According to ML-DFT-r2SCAN, PdCu₂F₆ (Pnnm) (temperature: 300 K) has a median τph (heat carriers) of 5.3 ps.
According to ML-r2SCAN+rVV10, BiWV (I4/mmm) has a DOS at the Fermi level of 0.554 per eV per atom.
At the ML-DFT-r2SCAN level, Ru₆V₅As (Immm) shows an E_coh of 5.67 eV per atom.
At the ML-r2SCAN+rVV10 level, hexagonal Zr₃Al₃C₅(0001) on top of AlB2-type ThNi₂(101̄0) shows a minimum distance across the interface d_min of 2.17 Å.